Properties predicted by machine learning for materials that may not exist (not calculations)

ordered Hg0.875Zn0.125Te [F-43m], Te_Zn defect, in the growth that favours it most by ML-r2SCAN+rVV10 with HSE06 band edges (remark: further charges may be stable) -> defect formation energy ΔH_D,q (q = 0, E_F = E_V) 1.15 eV
Be2TeSe [I-42d], Sb on Se's site, in the growth that favours it most by ML-r2SCAN with HSE06 band edges (remark: further charges may be stable) -> defect formation energy ΔH_D,q (q = 0, E_F = E_V) 1.21 eV
SrZn2O3 [Immm], Tm on Sr's site, in the growth that favours it most by ML-r2SCAN with HSE06 band edges (remark: further charges may be stable) -> defect formation energy ΔH_D,q (q = 0, E_F = E_V) 2.32 eV
CdHg2MgTe4 [I-42m], Zr_Hg defect, in the growth that favours it most by ML-r2SCAN+rVV10 with HSE06 band edges (remark: further charges may be stable) -> defect formation energy ΔH_D,q (q = 0, E_F = E_V) 2.08 eV
HgCu2GeS4 [I-42m], Al_Ge defect, in the growth that favours it most by ML-r2SCAN with HSE06 band edges (remark: further charges may be stable) -> defect formation energy ΔH_D,q (q = 0, E_F = E_V) 0.99 eV
Cd4Al4As3PS4 [P3m1], V_Al defect, in the growth that favours it most by ML-r2SCAN+rVV10 with HSE06 band edges (remark: further charges may be stable) -> defect formation energy ΔH_D,q (q = 0, E_F = E_V) 3.36 eV
Cu2CdSnTeSe3 [Cm], Li on Cd's site, in the growth that favours it most by ML-r2SCAN+rVV10 with HSE06 band edges (remark: further charges may be stable) -> defect formation energy ΔH_D,q (q = 0, E_F = E_V) 0.53 eV
ordered Mg0.2Cd0.8S [R3m], Co_Mg defect, in the growth that favours it most by ML-r2SCAN+rVV10 with HSE06 band edges (remark: further charges may be stable) -> defect formation energy ΔH_D,q (q = 0, E_F = E_V) 0.14 eV
Ca3Ga3SbSi2O14 [P321], Sb vacancy, in the growth that favours it most by ML-r2SCAN with HSE06 band edges (remark: further charges may be stable) -> defect formation energy ΔH_D,q (q = 0, E_F = E_V) 7.38 eV
AlScSe3 [Cc], Ho_Al defect, in the growth that favours it most by ML-r2SCAN+rVV10 with HSE06 band edges (remark: further charges may be stable) -> defect formation energy ΔH_D,q (q = 0, E_F = E_V) 1.09 eV
InCs2BTe5 [P-1], Te_Cs defect, in the growth that favours it most by ML-r2SCAN with HSE06 band edges (remark: further charges may be stable) -> defect formation energy ΔH_D,q (q = 0, E_F = E_V) 1.12 eV
In2WO10Te2 [P21/c], Fe_i defect, in the growth that favours it most by ML-r2SCAN+rVV10 with HSE06 band edges (remark: further charges may be stable) -> defect formation energy ΔH_D,q (q = 0, E_F = E_V) 3.28 eV
ordered BeTe0.6Se0.4 [I-4m2], C_Se defect, in the growth that favours it most by ML-r2SCAN with HSE06 band edges (remark: further charges may be stable) -> defect formation energy ΔH_D,q (q = 0, E_F = E_V) 3.47 eV
La2EuAgS3Br3 [P21/m], Br on S's site, in the growth that favours it most by ML-r2SCAN+rVV10 with HSE06 band edges (remark: further charges may be stable) -> defect formation energy ΔH_D,q (q = 0, E_F = E_V) 1.68 eV
Sn2MgO5 [Cmcm], Nb_O defect, in the growth that favours it most by ML-r2SCAN with HSE06 band edges (remark: further charges may be stable) -> defect formation energy ΔH_D,q (q = 0, E_F = E_V) 4.61 eV
ordered CdTe0.5Se0.5 [I-42d], Mo_Cd defect, in the growth that favours it most by ML-r2SCAN+rVV10 with HSE06 band edges (remark: further charges may be stable) -> defect formation energy ΔH_D,q (q = 0, E_F = E_V) 2.37 eV